Estimates for ideal, clean interfaces

Sr(001) deposited on tugarinovite-type MoO₂(100) by surrogate r²SCAN+rVV10 (remark: this method has passed no lab check, and failed one on pairs that react) → reversible work per unit area to separate the interface into two free surfaces 2 J/m²
hexagonal AuSn(101̄1) grown on cubic NaF(100) by surrogate r²SCAN+rVV10 (remark: this method failed a lab check: work of separation) → work per unit area to separate the interface into two free surfaces 0.4 J/m²
cubic Co₂MnSi(111) grown on tetragonal Ca₄Sb₂O(001) by surrogate r²SCAN+rVV10 (remark: this method failed a lab check: work of separation) → work per unit area to separate the interface into two free surfaces 1.7 J/m²
orthorhombic Ir₂Si(100) grown on cubic HoTl(110) by surrogate r²SCAN+rVV10 → work per unit area to separate the interface into two free surfaces 3.9 J/m²